Surrogate-model predictions

{"compound": "cubic GaAs", "system": "nearest-neighbour configuration of W occupying one Ga site and Sn at a site normally held by Ga", "method": "ML-HSE06", "remark": "shallow levels aren't counted", "E(+1/0) − E_VBM [eV]": 1.03}
{"compound": "B4 ZnO", "system": "silicon on the oxygen site paired with a Co_i interstitial", "method": "ML-predicted HSE06", "remark": "shallow levels aren't counted", "transition level above valence band (+3/+2) [eV]": 0.66}
{"compound": "α-Al2O3", "system": "Cu_i defect immediately neighbouring the F_O substitutional defect", "method": "ML-HSE06", "remark": "shallow levels aren't counted", "position of the +4/+3 level above the VBM [eV]": 0.36}
{"compound": "InGaZnO4", "space_group": "P2/m", "system": "nearest-neighbour pair of substitutional P on the In site and Fe on the Zn sublattice, an ordered alloy", "method": "ML-predicted HSE06", "remark": "shallow levels aren't counted", "thermodynamic charge transition level (+2/0) from the valence band [eV]": 2.8}
{"compound": "4H-SiC", "system": "1NN complex of Sc on the Si sublattice with Sn substituting for C", "method": "surrogate HSE06", "remark": "shallow levels aren't counted", "energy of the +1/0 transition above the valence band top [eV]": 0.96}
{"compound": "hexagonal GaN", "system": "nearest-neighbor pair of potassium replacing a gallium atom and an As_N substitution", "method": "ML-predicted HSE06", "remark": "shallow levels aren't counted", "E(+3/+2) − E_VBM [eV]": 0.03}
{"compound": "bixbyite In2O3", "system": "nearest-neighbour pair of Fe at an interstitial site and the Li_i defect", "method": "ML-HSE06", "remark": "shallow levels aren't counted", "E(+3/+2) − E_VBM [eV]": 1.59}
{"compound": "zinc-blende InP", "system": "extra Na atom between lattice sites adjacent to interstitial P", "method": "ML-predicted HSE06", "remark": "shallow levels aren't counted", "ε(+1/0) above the valence band maximum [eV]": 0.73}
{"compound": "cuprite (Cu2O)", "system": "Sn occupying one Cu site as a nearest neighbour of substitutional C on the O site", "method": "ML-predicted HSE06", "remark": "shallow levels aren't counted", "ε(0/-1) − E_V [eV]": 1.41}
{"compound": "rock-salt MgO", "system": "complex of a single N atom replacing O and substitutional Li on the Mg site at nearest-neighbour separation", "method": "ML-predicted HSE06", "remark": "shallow levels aren't counted", "ε(-1/-2) referenced to the valence band edge [eV]": 3.29}
{"compound": "polar orthorhombic HfO2", "system": "nearest-neighbour configuration of Lu at a site normally held by Hf and Lu occupying one Hf site", "method": "surrogate HSE06", "remark": "shallow levels aren't counted", "+1/0 ionization level above the VBM [eV]": 0.47}
{"compound": "hexagonal La2O3", "space_group": "P-3m1", "system": "Ga at a La site beside As in place of one La atom", "method": "ML-predicted HSE06", "remark": "shallow levels aren't counted", "0/-2 charge-state transition energy above the VBM [eV]": 3.79}
{"compound": "zinc-blende ZnS", "system": "Br_S-Ni_i pair", "method": "surrogate HSE06", "remark": "shallow levels aren't counted", "thermodynamic charge transition level (+2/+1) from the valence band [eV]": 0.86}
{"compound": "bulk 2H-MoS2", "system": "complex of Ca on the Mo site and a Si atom occupying a S site", "method": "surrogate HSE06", "remark": "shallow levels aren't counted", "(-1/-2) level measured from the valence band maximum [eV]": 1.09}
{"compound": "h-BN", "space_group": "P63/mmc", "system": "one Y atom in place of a host B atom directly beside a vacancy left by a missing B atom", "method": "surrogate HSE06", "remark": "shallow levels aren't counted", "+1/0 level, VBM-referenced [eV]": 1.42}
{"compound": "2H-WS2", "space_group": "P63/mmc", "system": "Se occupying one S site with the W monovacancy as its nearest neighbour", "method": "ML-predicted HSE06", "remark": "shallow levels aren't counted", "-2/-3 thermodynamic level (from VBM) [eV]": 1.48}